{"compound": "tetragonal Sn", "space_group": "I4₁/amd, No. 141", "system": "dilute solid solution of bismuth", "method": "ML-r2SCAN meta-GGA", "solution energy relative to the elemental solute [eV]": 0.23}
{"compound": "Ag", "system": "dilute solid solution of hafnium", "method": "ML-r2SCAN meta-GGA", "solution energy relative to the elemental solute [eV]": 0.55}
{"compound": "Au", "system": "dilute solid solution of iron", "method": "ML-r2SCAN meta-GGA", "solution energy relative to the elemental solute [eV]": 0.48}
{"compound": "Al", "system": "dilute solid solution of niobium", "method": "ML-r2SCAN meta-GGA", "solution energy relative to the elemental solute [eV]": -1.10}
{"compound": "hexagonal Zr", "space_group": "P6₃/mmc, No. 194", "system": "dilute solid solution of silver", "method": "ML-r2SCAN meta-GGA", "solution energy relative to the elemental solute [eV]": 0.29}
{"compound": "Ni", "system": "dilute solid solution of magnesium", "method": "ML-r2SCAN meta-GGA", "solution energy relative to the elemental solute [eV]": -0.01}